Estimated by a model fitted to DFT

At the ML-HSE06 level, a complex of oxygen on the arsenic site and a Na_i interstitial in zinc-blende GaAs shows a binding energy of the pair in charge state +2 of -0.16 eV. At the ML-estimated HSE06 level, a complex of N at a site normally held by O and the Sb_Ti substitutional defect at nearest-neighbour separation in anatase TiO2 shows a binding energy of the neutral pair of 2.25 eV. According to surrogate hybrid DFT (HSE06), a vanadium interstitial defect adjacent to a Si-on-Al substitution in α-aluminum(III) oxide (space group R3̄c) has a binding energy (positive if they attract) (between neutral defects) of 2.5 eV. According to ML-predicted HSE06, a complex of Ge in place of one In atom and a N atom at an interstitial site in InGaZnO4 (space group P2/m) (an ordered alloy) has a binding energy associated with Ge_In(+1) + N_i(-1) → Ge_In–N_i(0) of 0.76 eV. According to surrogate HSE06, one Mn atom in an interstitial position adjacent to O occupying one P site in zinc-blende InP has a binding energy of the complex formed via O_P(+1) + Mn_i(0) → O_P–Mn_i(+1) of 0.52 eV. At the estimated HSE06 level, interstitial Cu next to a Si_i interstitial in zinc-blende SiGe (space group F-43m) (an ordered alloy) shows a binding energy, neutral complex from neutral partners of 0.96 eV. At the ML-HSE06 level, a nearest-neighbor pair of a Ti_Ga substitution and As on the Ga site in zinc-blende GaP (space group F-43m) shows a fixed-charge binding energy (q = +1) of 0.29 eV. According to ML-HSE06, the first-neighbour pair formed by a single Si atom replacing Ge and one Pt atom in place of a host Ge atom in diamond-cubic Ge has a binding energy for Pt_Ge(-1) + Si_Ge(0) → Pt_Ge–Si_Ge(-1) of 0 eV. At the ML-estimated HSE06 level, a nearest-neighbor pair of an O_i interstitial and nitrogen in place of one gallium atom in wurtzite GaN shows a binding energy of the complex formed via N_Ga(+1) + O_i(0) → N_Ga–O_i(+1) of 1.58 eV. According to ML-predicted HSE06, Ga at an Al site beside Ga replacing an Al atom in zinc-blende AlAs has a binding energy in the neutral charge state of 0.01 eV. According to ML-HSE06, the Be-on-Ga substitution next to Nb substituting for Ga in beta-Ga2O3 (space group C2/m) has a binding energy (attraction positive) for Be_Ga(-1) + Nb_Ga(0) → Be_Ga–Nb_Ga(-1) of 0.15 eV. At the surrogate HSE06 level, the Cl_O-Sn_Sc pair in cubic Sc2O3 shows a binding energy (positive if they attract) (Cl_O(+1) + Sn_Sc(+1) → Cl_O–Sn_Sc(+2)) of -0.06 eV.